Approximate values from a learned model for known or invented materials (not first-principles results).

Formula & Symmetry & System & Theory & Remark & Result \\
\hline
KTa$_{x}$Nb$_{1-x}$O$_{3}$ (x = 0.25)/K$_{x}$Ag$_{1-x}$NbO$_{3}$ (x = 0.5), coherently strained to (001)-oriented BaSn$_{0.25}$Ti$_{0.75}$O$_{3}$ & - & - & an ML model of a dielectric-dependent hybrid+SOC & this method failed a lab check & CBO (K$_{0.5}$Ag$_{0.5}$NbO$_{3}$ − KTa$_{0.25}$Nb$_{0.75}$O$_{3}$) 0.0 eV \\
YCuTe$_{2}$ & P3m1 & N$_\text{Te}$ defect & ML-r2SCAN+rVV10 with HSE06 band edges & further charges may be stable & transition level ε(0/1-) measured from the VBM 0.0 eV \\
Pr$_{2}$O$_{2}$(SiN$_{2}$) & P$\bar{3}$m1 & - & ML-r2SCAN & - & static k value 19 \\
tetragonal Mo$_{5}$Si$_{3}$(110)/rock-salt TbN(100) & - & - & ML-r2SCAN+rVV10 with HSE06 band edges & this method failed a lab check; 4f levels left out & n-SBH -0.3 eV \\
monolayer BiOCl on Sb(0001) & - & - & ML-r2SCAN+rVV10 with HSE06 band edges & this method failed a lab check & n-SBH 0.0 eV \\
PrCdSbO & P4/nmm & O$_\text{i}$ defect, in the growth that favours it most & ML-r2SCAN with HSE06 band edges & further charges may be stable & defect formation energy with E$_{F}$ halfway between the VBM and CBM 1.5 eV \\
Mg2Cd3SeS4 & I-4m2 & Mg vacancy & ML-HSE06 & further charges may be stable & transition level ε(0/1-) measured from the VBM 1.2 eV \\
YMg$_{6}$Sc$_{9}$Al$_{7}$Au & P2$_{1}$/m & - & ML-r2SCAN & - & E$_{form}$ -0.4 eV/atom \\